Estimates, from a fitted model

# ML-estimated lattice parameter [nm]; ML-estimated thermal conductivity [W m⁻¹ K⁻¹]; ML-estimated fusion temperature [kelvin]; ML-estimated Debye temperature [kelvin]
NaBa3Be3Rh3O9F4 (R3m): 0.6015 2.1 1505 361
Y2Tl (P63/mmc): 0.5212 5.7 1680 213
K2Re2Se5 (R-3c): 0.980 1.1 1060 147
TiN0.92C0.08 (Fm-3m): 0.4558 52 3095 875
PbZr0.82Ti0.18O3 (P4mm): 0.4254 1.5 1536 332
BaFeBiO4 (P63): 0.682 1.8 1448 282
TmHf2Ga4 (I4/mmm): 0.740 15 1671 292
YSrIn4 (P6/mmm): 0.5225 14 1277 213
IrSe6Br3 (R-3c): 1.414 1.0 663 151
Cs2.9K0.1P6N11 (P213): 0.941 5.5 1312 457
Eu0.4Rh0.6 (P63/mmc): 0.5825 11 1530 202
NaSbWO6 (R3c): 0.6175 4.5 1424 419
Ba4LiAs3O12 (P63mc): 0.714 1.8 1610 338
Na2PtF6 (P-3m1): 0.5080 1.9 838 269
ErRh2Ge2 (I4/mmm): 0.4092 19 1870 311
Sr3ZrRu2O9 (P63/mmc): 0.5003 2.1 1922 417
EuC0.4Sm1.6N2O2 (R3c): 0.705 3.9 1852 340
NaCaCoF6 (P42/mnm): 0.6038 2.4 1091 381
NiMoSe (P-62m): 0.672 2.6 1355 277
SrAl2As2O7 (R32): 0.635 2.1 1409 359
Sc4Ge3 (I-43d): 0.834 2.9 1829 399
IrS (Fm-3m): 0.4418 31 1689 277
Sb7Ga20 (R-3): 0.811 17 497 229
Os0.7P0.3 (P63/mmc): 0.4643 16 2184 358